Throughout this document, values are a machine-learned model's estimates of what the named functional would produce, not calculations or measurements. Some random noise has been added.

The value we adopt for the estimated r2SCAN segregation energy per dopant atom of the WSi2/Ge(001) heterointerface hosting an interstitial C atom (remark: an idealized interface) is about -2.26 eV.
The estimated r2SCAN interface segregation energy for the Au/Ge(110) interface with an extra Na atom between lattice sites (remark: an idealized interface) is -1.2 eV.
System: an interstitial Cr atom paired with an interstitial Ni atom at nearest-neighbour distance in SiGe, ordered as zinc blende (the real alloy is random); functional: estimated HSE06; binding energy (neutral pair relative to its separate neutral parts, positive if bound): 0.97 eV.
Within the estimated r2SCAN approximation, the bulk-to-interface segregation energy for a single F interstitial at the interface that Si(001) forms with Pt3Sn (remark: an idealized interface) takes the value -1.5 eV.
Using estimated r2SCAN, we find that the solute segregation energy (energy with the dopant at its preferred interface site less that with it in the semiconductor) for a single Se atom replacing Si located at the SiGe(110)/Mn5Ge3 boundary (remark: an idealized interface) is -2.1 eV.
Estimated interfacial dopant segregation energy for one W atom in an interstitial position at the TiSb/Si(001) interface (remark: an idealized interface) (estimated r2SCAN): -2.6 eV.
Modelling the Sb/SiGe(110) interface with Se on the Si sublattice (remark: an idealized interface) with estimated r2SCAN, one finds that the segregation energy (best interface site versus semiconductor bulk, negative values favour pile-up) is -1.33 eV.
System: the W interstitial at the interface that Si(001) forms with Hf3Ge2 (remark: an idealized interface); functional: estimated r2SCAN; interface segregation energy (lowest-energy interface site minus semiconductor bulk site): about -3.66 eV.
Entry for the Pt(111)/corundum-type Al2O3(0001) stack with 1.0e15 atoms/cm² of Cl between the layers (remark: this method failed a lab check: a work of adhesion's change between two substrates): estimated r2SCAN+rVV10 impurity-modified work of separation = about 0.6 J/m².
Estimated work of adhesion (energy per area to part the interface into relaxed surfaces, leaving the impurity where the energy is lower) for Ni(111) on TaN(001) (rock salt structure) with N at a dose of 4.2e14 cm^-2 trapped beneath the film (remark: not checked against measurements) (estimated r2SCAN): 3.32 J/m².
Estimated HSE06 | the nearest-neighbour pair of substitutional Ge on the Zn site and a vacancy on the O sublattice in crystalline InGaZnO4, with Ga and Zn ordered in rows | pair binding energy (energy of the isolated neutral defects minus that of the neutral pair) | 0.1 eV
